Q: What does ML-HSE06+SOC give for Ga0.75Al0.25Sb/In0.625Ga0.375As0.625Sb0.375 on a (001) InAs substrate (remark: this method failed a lab check)?
A: The valence band offset E_v(Al0.25Ga0.75Sb) − E_v(In0.625Ga0.375As0.625Sb0.375) is 0.18 eV.